Q: What does ML-r2SCAN give for the (10-13) surface plane of Hf3Zn10CoRh12 [No. 191]?
A: The adsorption energy of CO by r2SCAN is -2.2 eV.